Estimates for ideal, clean interfaces

formula, functional, remark, W_sep [J/m2]
Au (110) grown on Mo2GaC (0001), surrogate r²SCAN+rVV10, -, 3.57
P6/mmm SrAg5(11-21) on P2/c YTaO4(001), surrogate r²SCAN+rVV10, this method failed a lab check: work of separation, 0.94